However they are worded, all statements below give machine-learned estimates of the named method's results, not calculations or measurements. Some random noise has been added.

For the segregation energy (final minus initial energy as the dopant leaves the semiconductor interior for the best interface site) for an interstitial Mn atom where Ho₂Si₂O₇ meets Si (100) (remark: an idealized interface; a learned potential made the glass), the ML-DFT-r2SCAN value is 0.10 eV.
Result for C on Ge's site next to N on Ge's site in diamond-cubic Ge (Fd-3m), ML-DFT-HSE06 level, binding energy E_b for neutral pair from neutral constituents (positive if bound): 0.6 eV.
At the ML-DFT-HSE06 level, the complex binding energy (> 0 is attractive) for neutral defects for silicon replacing zirconium neighboring a vanadium interstitial in baddeleyite (zirconia) is 2.1 eV.
For the separation energy per unit area (after relaxation, impurity kept on the side that minimizes the energy) of an interface holding 4.5e14 F atoms per square centimetre between CoAl (110) and TiSi₂ (111) (C54 type) (remark: not checked against measurements), ML-DFT-r2SCAN yields 2.0 J/m2.
Based on ML-DFT-HSE06, the overall cluster binding energy (all species neutral, positive when more stable than the fully separated parts) for a complex of one vacancy and one As and one Al on adjoining lattice sites in Ge is estimated at 2.0 eV.
ML-DFT-r2SCAN segregation energy (best interface site versus semiconductor bulk, negative values favour pile-up) for Ga substituting for Si at the buried interface of Hf₂La₂O₇-covered Si (100) (remark: an idealized interface; a learned potential made the glass): -0.1 eV.
The interface segregation energy for one Hf atom in an interstitial position at the buried interface of ZrSi₂-covered SiGe (110) (remark: an idealized interface), according to ML-DFT-r2SCAN, is -3.26 eV.
For a system consisting of Ti-terminated 211 MAX-structured Ti₂AlN (0001) coated with Mg (0001), with 5.0 atoms/nm² of H at the boundary (remark: not checked against measurements), the ML-DFT-r2SCAN relaxed interfacial work of separation is about 1.9 J/m2.
The predicted binding energy (energy released on pairing) for neutral defects for sulfur at the silicon position neighboring an interstitial carbon atom in zinc-blende Si₀.₅Ge₀.₅ (ordered mixed crystal), using ML-DFT-HSE06, is 1.8 eV.
What does ML-DFT-HSE06 give for the association energy for neutral defects (isolated defects minus complex) of Ca on Si's site next to interstitial Ti in diamond cubic Si (Fd-3m)? 2.73 eV.
Q: What is the ML-DFT-r2SCAN segregation energy (negative when the best interface site is more stable than a site inside the semiconductor) for W at an interstitial site at the buried interface of PdGe (MnP type)-covered Ge (100) (remark: an idealized interface)? A: -2.5 eV.
For the minimum segregation energy (interface minus semiconductor interior, at the most favourable site) of the BaSi (relaxed from COD 2311051)/Ge (111) heterointerface hosting one Hf atom in an interstitial position (remark: an idealized interface), ML-DFT-r2SCAN yields -3.1 eV.
The relaxed interfacial work of separation for the Mo (110)/Co-terminated FeSi-structured CoSi (111) interface after the addition of 1/2 ML of C (remark: not checked against measurements), according to ML-DFT-r2SCAN, is 3.0 J/m2.
In the case of a defect pair of O replacing Sb and C at an interstitial site in zinc-blende GaSb (F-43m), the binding energy of the complex (neutral defects, positive if bound) from ML-DFT-HSE06 is 3.0 eV.
